Surrogate-model predictions

Calculations on WN(10-10)/Ni2Si(101) with ML-predicted r²SCAN+rVV10 yield a work of separation of 1.86 J/m². With ML-predicted r²SCAN+rVV10, we obtain for Pm-3m YPt3(100) on Fm-3m PbS(110) (remark: this method failed a lab check: work of separation) a work of separation of 1.84 J/m².